Machine-learning estimates, not calculations

Calculations on Pbcn W2C(010) on P42/mnm IrO2(101) with estimated r2SCAN+rVV10 yield a work of separation W$_{sep}$ of 4.45 J m-2.
With estimated r2SCAN+rVV10, we obtain for the silicon(100) [Fd$\bar{3}$m]/HgCdTe$_{2}$(100) [P$\bar{4}$m2] [zincblende (110)] interface a work of separation W$_{sep}$ of 1.32 J m-2.
Calculations on the scandium monogermanide (111) [Cmcm]/copper germanide (001) [Pmmn] interface with estimated r2SCAN+rVV10 yield a work of separation W$_{sep}$ of 2.06 J m-2.
Calculations on I-43d Cu15Si4(100) on Immm V3B4(001) with estimated r2SCAN+rVV10 yield a work of separation W$_{sep}$ of 4.01 J m-2.
With estimated r2SCAN+rVV10, we obtain for the indium(001) [I4/mmm]/trichromium silicide (111) [Pm$\bar{3}$n] interface a work of separation W$_{sep}$ of 2.76 J m-2.
Calculations on the indium(110) [I4/mmm]/Ir$_{2}$Si(001) [Pnma] interface with estimated r2SCAN+rVV10 yield a work of separation W$_{sep}$ of 2.6 J m-2.
With estimated r2SCAN+rVV10, we obtain for the Ba$_{3}$As$_{2}$O$_{8}$(01$\bar{1}$2) [R$\bar{3}$m]/copper vanadium selenide (110) [P$\bar{4}$3m] interface a work of separation W$_{sep}$ of 1 J m-2.
Calculations on the niobium diantimonide (001) [C2/m]/Ag$_{2}$BaGeS$_{4}$(100) [I$\bar{4}$2m] interface with estimated r2SCAN+rVV10 (remark: this method failed a lab check: work of separation) yield a work of separation W$_{sep}$ of 1.62 J m-2.
Calculations on the barium ditelluride (112) [I4/mcm]/rubidium bromide (110) [Fm$\bar{3}$m] interface with estimated r2SCAN+rVV10 yield a work of separation W$_{sep}$ of 0.59 J m-2.
Calculations on Fdd2 Sr3As4(110) on Fm-3m RbF(100) with estimated r2SCAN+rVV10 yield a work of separation W$_{sep}$ of 0.43 J m-2.
Calculations on the xenon difluoride (101) [I4/mmm]/germanium selenide (100) [Pnma] interface with estimated r2SCAN+rVV10 yield a work of separation W$_{sep}$ of 0.26 J m-2.
Calculations on Pnma IrSi(101) on Fm-3m CaTe(100) with estimated r2SCAN+rVV10 (remark: this method failed a lab check: work of separation) yield a work of separation W$_{sep}$ of 0.74 J m-2.